Calculated results with some random noise added

Within approximate hybrid DFT (HSE06), a pair made of Al substituting for Hf and an O vacancy in monoclinic HfO₂ is found to have a (2+/+) thermodynamic transition level below the conduction band edge of 5.27 eV.